Learned estimates of DFT results for possibly hypothetical materials

We ran ML-PBE0, of the electrons alone, at long wavelengths on monoclinic RbTlEr4Ta2Mo4O24 [P21] and found that its optical anisotropy Δn is 0.041.
When tetragonal ScNbCu [P4/nmm] is calculated with ML-DFT-r2SCAN, the interband ε2 at 0.5 eV is 56.
When Rb2SrZrO4 [P2/m] is calculated with ML-r2SCAN shifted to the HSE06 gap, the 589 nm birefringence is 0.077.
We ran ML-DFT-r2SCAN on orthorhombic Co2Ni2SnP2C [Cmmm] and found that its ωp,max is 3.74 eV.